{"compound": "V2Ni3Pd3", "space_group": "P63/mmc", "system": "neutral Ni vacancy, Ni-rich", "method": "ML-r2SCAN", "formation enthalpy [eV]": 1.63}
{"compound": "OsSi3Be16Sn4", "space_group": "No. 156", "method": "ML-r2SCAN", "room-temperature resistivity [μΩ cm]": 27.3}
{"compound": "RaZn32Ag2S33", "space_group": "No. 1", "method": "ML-r2SCAN and r2SCAN+rVV10", "ε_s": 9.6}
{"compound": "indium tantalate (InTaO4)", "space_group": "No. 15", "system": "(010) slab, from the bulk band edges", "method": "ML-r2SCAN", "ionization energy [eV]": 7.79}
{"compound": "amorphous Ti21.1La11.4Bi3.2O64.2", "method": "ML-r2SCAN with HSE06's shift", "remark": "a learned potential made the glass; this method failed a lab check", "predicted Tauc-plot optical bandgap [eV]": 4.09}
{"compound": "As-doped Pd at 400 K", "method": "ML-r2SCAN", "segregation free energy at grain boundaries (ΔF_seg) [eV]": -0.71}
{"compound": "CaAgIn", "space_group": "No. 147", "system": "(0001) slab", "method": "ML-r2SCAN", "work function [eV]": 2.89}
{"compound": "single-layer PtTe2/Pb(110) interface", "method": "ML-r2SCAN+rVV10 with HSE06 band edges", "remark": "this method failed a lab check", "Schottky barrier height for electrons [eV]": 0.63}
{"compound": "Mg3Sb2(10-11) [P-3m1] on a CuBS2(103) [I-42d] substrate", "method": "ML-r2SCAN+rVV10", "remark": "this method failed a lab check", "work of separation (WoS) [J/m²]": 0.75}
{"compound": "a-SiO2/a-HfO2 (oxide layer: 50% Sr + 50% U)", "method": "ML-r2SCAN", "remark": "a learned potential made the glass; this method failed a lab check; the HfO2 is largely crystalline", "threshold voltage shift ΔV_th [V]": -0.481}
{"compound": "Mo3Ta on a-HfSiO4", "method": "ML-r2SCAN", "remark": "a learned potential made the glass", "unrelaxed interfacial separation energy per unit area [J/m²]": 1.87}
{"compound": "Nb4B", "space_group": "No. 136", "method": "ML-PBEsol", "room-temperature resistivity [μΩ cm]": 48}